Throughout this document, values are a machine-learned model's estimates of what the named functional would produce, not calculations or measurements. Some random noise has been added.

With ML-HSE06, the neutral-interstitial binding energy for the dopant-decorated vacancy Bi4V in Ge with a single O interstitial attached is 0.38 eV.
Entry for interstitial Mo held at a vacancy with four C on neighbouring lattice sites in Ge (Fd-3m) (remark: all defects neutral): ML-HSE06 stepwise interstitial binding energy = 4.29 eV.
Based on ML-HSE06, the binding energy for the first-neighbour pair formed by As substituting for Si and one In atom in place of a host Ge atom in SiGe (F-43m) (remark: all defects neutral) is estimated at 1.8 eV.
Modelling the complex formed when an extra Cr atom between lattice sites joins a single Zn4V defect in germanium (remark: all defects neutral) with ML-HSE06, one finds that the binding energy of the added interstitial is 1.9 eV.
The ML-HSE06 value of the binding energy (drop in energy from two distant neutral defects to one neutral pair) for a defect pair in germanium with one Nb atom in place of a host Ge atom next to the In-on-Ge substitution is 0.3 eV.
As for a dopant-vacancy complex of composition As2InV in Ge (Fd-3m), the full dissociation energy (cost of separating the cluster into a vacancy and individual dopants, all neutral) with ML-HSE06 comes out at 3.74 eV.
According to ML-HSE06, the full dissociation energy (cost of separating the cluster into a vacancy and individual dopants, all neutral) for a monovacancy with two Be and one Te substituted in its first shell in silicon equals 6.03 eV.
For a system consisting of Ni at an interstitial site with a single S interstitial as its nearest neighbour in SiGe, the ML-HSE06 pair binding energy (energy of the isolated neutral defects minus that of the neutral pair) is 1.22 eV.
